Machine-learning estimates, not calculations

a Pd$_3$S(110)/BiCuS$_2$(001) stack was studied in estimated r2SCAN+rVV10 (remark: this method failed a lab check: work of separation), where its work of separation equals 1.3 J/m². I41/amd Sn(110) on P-3m1 SrZn2P2(0001) was studied in estimated r2SCAN+rVV10 (remark: this method failed a lab check: work of separation), where its work of separation equals 0.7 J/m². Within estimated r2SCAN+rVV10, a trinickel phosphide (100)/platinum digermanide (101) stack is found to have a work of separation of 2.7 J/m². Ag(001) on ScN(001) (rock salt structure) was studied in estimated r2SCAN+rVV10 (remark: this method failed its lab check), where its work of separation equals 1.04 J/m². Within estimated r2SCAN+rVV10, a Fe$_3$Al$_2$Si$_4$(010)/yttrium dihydride (111) stack is found to have a work of separation of 2.07 J/m². a magnesium diboride (10$\bar{1}$0)/zinc tin antimonide (101) stack was studied in estimated r2SCAN+rVV10 (remark: this method failed a lab check: work of separation), where its work of separation equals 1.59 J/m². Within estimated r2SCAN+rVV10, a copper tantalum sulfide (110)/gadolinium scandate (100) stack is found to have a work of separation of 1.11 J/m². a SrAg$_5$(0001)/thallium bromide (110) stack was studied in estimated r2SCAN+rVV10 (remark: this method failed a lab check: work of separation), where its work of separation equals 0.79 J/m². Within estimated r2SCAN+rVV10, a terbium(10$\bar{1}$0)/hexagonal boron nitride (0001) stack (remark: this method failed a lab check: work of separation) is found to have a work of separation of 0.61 J/m². a platinum(110)/ferroelectric orthorhombic hafnium oxide (100) stack was studied in estimated r2SCAN+rVV10 (remark: this method failed a lab check: work of separation), where its work of separation equals 1.62 J/m². a chromium(110)/Ir$_2$Si(100) stack was studied in estimated r2SCAN+rVV10, where its work of separation equals 4.71 J/m². a ThIr$_5$(10$\bar{1}$0)/TiW(111) [bcc (111)] stack was studied in estimated r2SCAN+rVV10, where its work of separation equals 5.81 J/m². an osmium(10$\bar{1}$0)/VIr$_3$(111) stack was studied in estimated r2SCAN+rVV10, where its work of separation equals 5.67 J/m². Within estimated r2SCAN+rVV10, a ScRh$_3$(100)/ZrPtGe(100) stack is found to have a work of separation of 5.03 J/m². Within estimated r2SCAN+rVV10, a titanium diantimonide (112)/tin dioxide (101) stack (remark: this method failed a lab check: work of separation) is found to have a work of separation of 2.08 J/m². Within estimated r2SCAN+rVV10, a Ti$_6$O(0001)/lutetium(0001) stack is found to have a work of separation of 3.37 J/m². Within estimated r2SCAN+rVV10, a titanium trialuminide (112)/TbHg(100) stack is found to have a work of separation of 2.7 J/m². a lithium(110)/Cr$_3$C(001) stack was studied in estimated r2SCAN+rVV10, where its work of separation equals 2.25 J/m². a platinum silicide (100)/indium nitride (11$\bar{2}$0) stack was studied in estimated r2SCAN+rVV10 (remark: this method failed a lab check: work of separation), where its work of separation equals 2.7 J/m². Within estimated r2SCAN+rVV10, a Mo$_3$Al$_2$C(100)/tantalum monoboride (010) stack is found to have a work of separation of 5.46 J/m². Within estimated r2SCAN+rVV10, a β-MoTe$_2$(001)/SrCaGe(100) stack (remark: this method failed a lab check: work of separation) is found to have a work of separation of 0.79 J/m². Within estimated r2SCAN+rVV10, P63/mmc Os(10-10) on I4/mmm Ba4Sb2O(001) (remark: this method failed a lab check: work of separation) is found to have a work of separation of 1.62 J/m². a ruthenium diboride (100)/ditantalum nitride (0001) stack was studied in estimated r2SCAN+rVV10, where its work of separation equals 5.52 J/m². Within estimated r2SCAN+rVV10, Pnma NiGe(001) on Fm-3m ZrO2(110) (remark: this method failed a lab check: work of separation) is found to have a work of separation of 1.63 J/m².